Machine-learning estimates, not calculations

## cubic GaP(100) covered by orthorhombic ZrSi(010)
ML-estimated r²SCAN+rVV10 results
remark: this method failed a lab check: work of separation
interface separation energy: 1.93 J/m²

## bct In(001) covered by orthorhombic ScGe(111)
ML-estimated r²SCAN+rVV10 results
interface separation energy: 1.26 J/m²